Take the ML-estimated low-frequency dielectric constant of Nb2CoPb3O9 to be 77.